| crystal | space group | case | method | remark | result |
|---|---|---|---|---|---|
| In0.5625Al0.4375As0.625P0.375/GaAs, pseudomorphic on InP(001) | - | - | ML-HSE06 + SOC | this method failed a lab check | band offset CBM(GaAs) − CBM(In0.5625Al0.4375As0.625P0.375) -0.36 eV |
| P-6m2 WC(10-11) on Fm-3m CaS(100) | - | - | ML-r²SCAN+rVV10 with HSE06 band edges | this method failed a lab check | Schottky barrier to the conduction band 0.63 eV |
| P-62m TaN(10-11) on P21/m Zn3Mo2O9(001) | - | - | ML-r²SCAN+rVV10 | this method failed a lab check | work of separation per unit area 2.02 J/m² |
| triclinic HgFe2BeMgSe6 | P-1 | - | ML-DD-RSH-CAM with spin-orbit coupling | - | estimated band gap 2.02 eV |
| a-BeSmO3 in contact with GaN | - | - | ML-r²SCAN with hybrid band edges | a learned potential made the glass; this method failed a lab check; 4f levels left out | ΔEc (BeSmO3 relative to GaN) 1.95 eV |
| monoclinic Ni2GeS3 | Cc | (001) face, from the bulk band edges | ML-DFT-r2SCAN | - | valence band maximum below the vacuum level 5.23 eV |
| triclinic Ca3BaSb4S8F4 | P1 | - | ML-DD-r²SCANH with spin-orbit coupling | - | estimated band gap 1.93 eV |
| triclinic MgCa2GeS4 | P1 | (10-1) face, from the bulk band edges | ML-DFT-HSE06 | - | valence band maximum below the vacuum level 4.60 eV |